Surrogate-model predictions

Calculations on the Fe-S pair (Fe_i–S_C) in cubic diamond (carbon) with surrogate HSE06 yield a binding energy (positive if they attract) (Fermi level at the conduction band's bottom) of 2.82 eV.

With ML-predicted HSE06, we obtain for Be on Cu's site next to Cl on O's site in Cu2O (Pn-3m) a binding energy (positive if they attract) (Be_Cu(+1) + Cl_O(-1) → Be_Cu–Cl_O(0)) of 1.26 eV.

Calculations on the Mn-S pair (Mn_i–S_O) in α-quartz germanium oxide (P3_121) with ML-predicted HSE06 yield a binding energy (positive if they attract) (S_O(+1) + Mn_i(+2) → S_O–Mn_i(+3)) of -0.88 eV.

With ML-predicted HSE06, we obtain for B migration by the interstitial mechanism in Si (Fd-3m) (diamond-cubic, charge +3) a migration barrier of 0.64 eV.

Calculations on migration of the Mo interstitial in tungsten(IV) selenide (WSe2) (P6_3/mmc) (bulk 2H, charge state +2) with ML-estimated r2SCAN yield a migration barrier of 1.39 eV.

With ML-predicted HSE06, we obtain for the Ta-Nb pair (Ta_Mo–Nb_Mo) in 2H-molybdenum(IV) sulfide a binding energy (positive if they attract) (between neutral defects) of -0.22 eV.

Calculations on Mo migration by the interstitial mechanism in ZrO2 (P21/c) (monoclinic, charge +1) with surrogate r2SCAN yield a migration barrier of 2.7 eV.

Calculations on the H-Li pair (H_i–Li_In) in indium(III) phosphide (InP) with surrogate HSE06 (remark: shallow levels aren't counted) yield a transition level above valence band (0/-1) of 0.09 eV.

Calculations on Be on Al's site next to Re on Al's site in θ-Al2O3 (C2/m) with surrogate HSE06 yield a binding energy (positive if they attract) (Be_Al(-1) + Re_Al(-1) → Be_Al–Re_Al(-2)) of -0.36 eV.

With ML-estimated HSE06, we obtain for Ca on Zn's site next to interstitial F in wurtzite ZnO (P63mc) a binding energy (positive if they attract) (between neutral defects) of 0.59 eV.

With ML-estimated HSE06, we obtain for the Zr-Nb pair (Zr_Hf–Nb_Hf) in m-hafnium dioxide a binding energy (positive if they attract) (Nb_Hf(-1) + Zr_Hf(0) → Nb_Hf–Zr_Hf(-1)) of 0.02 eV.

Calculations on migration of the Te interstitial in silicon dioxide (SiO2) (P3_221) (α-quartz, charge state -2) with ML-predicted r2SCAN yield a migration barrier of 0.62 eV.

With surrogate HSE06, we obtain for the Ni-F pair (Ni_i–F_i) in gallium(III) nitride (GaN) (remark: shallow levels aren't counted) a transition level above valence band (0/-1) of 2.36 eV.

Calculations on migration of the S interstitial in yttrium oxide fluoride (YOF) (R-3m) (rhombohedral, charge state -2) with ML-predicted r2SCAN yield a migration barrier of 1.77 eV.

Calculations on the Co-Si pair (Co_i–Si_C) in 4H-carborundum with ML-predicted HSE06 yield a binding energy (positive if they attract) (Fermi level at the conduction band's bottom) of 0.42 eV.

Calculations on the N-B pair (N_i–B_Ge) in germanium (Ge) with estimated HSE06 yield a binding energy (positive if they attract) (B_Ge(-1) + N_i(+1) → B_Ge–N_i(0)) of 1.07 eV.